Neural-network predictions for possibly hypothetical materials

When amorphous Si0.65Al0.3Y0.05O0.783N0.695 is calculated with ML-r²SCAN (remark: a learned potential made the glass), the εs is 8.1.